The following values are all machine-learning estimates of the named functional's results, rather than calculations or measurements. Some random noise has been added.

Going by ML-predicted r2SCAN+rVV10, the work of adhesion (energy per area to part the interface into relaxed surfaces, leaving the impurity where the energy is lower) for a film of Sn(100) on TiSi(210) with 9.6 O atoms per square nanometre at the interface (remark: this method has passed no lab check, and failed one on pairs that react) should be about 0.52 J/m².
When the As-Mo pair (As_Si–Mo_i) in diamond cubic silicon (Fd-3m) is treated with ML-predicted HSE06 hybrid DFT, the binding energy Eb (neutral pair from neutral constituents, isolated defects minus complex) is about 0.34 eV.
The value we adopt for the ML-predicted r2SCAN meta-GGA interface segregation energy (referenced to the dopant inside the semiconductor, negative if the best interface site attracts it) of Ru at an interstitial site at the HfGe2/Si(100) interface (remark: an idealized interface) is -1.81 eV.
What does ML-predicted r2SCAN meta-GGA give for the segregation energy (best interface site versus semiconductor bulk, negative values favour pile-up) of an interface between Li and Si(100) containing Sn on the Si sublattice (remark: an idealized interface)? -1.3 eV.
In ML-predicted HSE06 hybrid DFT, the binding energy (positive if they attract) (between neutral defects) associated with a Si–Zn defect pair (Si(O)–Zn(i)) in ceria (CeO2) (Fm-3m) is 1.83 eV.
Using ML-predicted HSE06 hybrid DFT, we find that the complex binding energy (> 0 is attractive) for neutral defects for Pt on Si's site next to interstitial Nb in α-quartz SiO2 (P3221) is 11.0 eV.
Our ML-predicted HSE06 hybrid DFT estimate of the binding energy of the complex (neutral pair from neutral constituents, > 0 is attractive) for a pair made of N on a lattice site and Cl on a lattice site in germanium is about 1.72 eV.
